MgIr$_{3}$P (magnesium iridium phosphide) (No. 129)
functional: ML-DFT (r2SCAN)
estimated energy gap: 0.00 eV